In4Y4Sn in I4/mmm by ML-DFT (r2SCAN) → optical reflectivity R at 633 nm 58.5 %
Sc₃Ni₂Cu intermetallic in P4/mmm, no. 123 by ML-DFT (r2SCAN) → optical reflectivity R at 633 nm 41.1 %
TaNb₈MoRh₁₀ intermetallic in P4/mmm, no. 123 by ML-DFT (r2SCAN) → optical reflectivity R at 633 nm 61.5 %
MgCu9Sn2 in Im-3m by ML-DFT (r2SCAN) → optical reflectivity R at 633 nm 73.7 %
magnesium nickel iridium boride (MgNiIr₂B) in P4/mmm, no. 123 by ML-DFT (r2SCAN) → optical reflectivity R at 633 nm 53.8 %
Ca₂ZnGa₃ intermetallic in Fmmm, no. 69 by ML-DFT (r2SCAN) → optical reflectivity R at 633 nm 65.4 %
Ni₉Au₂In intermetallic in P4/mmm, no. 123 by ML-DFT (r2SCAN) → optical reflectivity R at 633 nm 66.8 %
Ca₂CrPt₂ intermetallic in Immm, no. 71 by ML-DFT (r2SCAN) → optical reflectivity R at 633 nm 50.2 %